Estimated by a model fitted to DFT

{"compound": "rutile TiO2", "system": "complex of substitutional Al on the Ti site and Ca at a site normally held by Ti at nearest-neighbour separation", "method": "ML-estimated HSE06", "binding energy of the complex formed via Al_Ti(0) + Ca_Ti(0) → Al_Ti–Ca_Ti(0) [eV]": 0.66}
{"compound": "wurtzite GaN", "space_group": "P63mc", "system": "K_Ga-O_i complex", "method": "surrogate HSE06", "stabilization energy of the pair in K_Ga(-1) + O_i(0) → K_Ga–O_i(-1) [eV]": 1.2}
{"compound": "monoclinic ZrO2", "space_group": "P21/c", "system": "nearest-neighbor pair of a chromium interstitial and a vacant oxygen site", "method": "estimated HSE06", "energy released by the reaction v_O(+2) + Cr_i(+1) → v_O–Cr_i(+3) [eV]": 0.22}
{"compound": "zinc-blende GaAs", "system": "Mn on Ga's site next to a vacancy of Ga", "method": "ML-HSE06", "binding energy (positive if they attract) (Mn_Ga(0) + v_Ga(0) → Mn_Ga–v_Ga(0)) [eV]": 0.38}
{"compound": "monoclinic HfO2", "system": "Li on the Hf site next to a V_Hf vacancy", "method": "surrogate HSE06", "binding energy (positive if they attract) (between neutral defects) [eV]": 1.35}
{"compound": "CaF2", "space_group": "Fm-3m", "system": "nearest-neighbor pair of substitutional Na on the Ca sublattice and a Cl_F substitution", "method": "surrogate HSE06", "complex binding energy, Cl_F(+1) + Na_Ca(-1) → Cl_F–Na_Ca(0) [eV]": 1.16}
{"compound": "cubic In2O3", "system": "extra O atom between lattice sites and substitutional Ca on the In site side by side", "method": "ML-predicted HSE06", "binding energy with the Fermi level at the conduction band's bottom [eV]": 0.19}
{"compound": "silicon", "system": "Ag on Si's site next to Ag on Si's site", "method": "ML-predicted HSE06", "binding energy for E_F pinned at the conduction band's bottom [eV]": 1.51}